Approximate values from a learned model:

cubic ScTiPd6 (Fm-3m, No. 225), (100) surface plane
functional: ML-r2SCAN
surface energy γ: 1.91 J/m^2

amorphous Si76Zr24 oxynitride with 43% N
functional: ML-r2SCAN with HSE06's shift
remark: a learned potential made the glass; this method failed a lab check
predicted band gap energy by the Tauc method: 3.83 eV